ML-r²SCAN predicts that Na2MgO2 (space group P21/c) has a shear modulus of 32.7 GPa.
ML-PBEsol gives Y₃GaSi (space group Cmmm) a predicted band gap of 0.00 eV.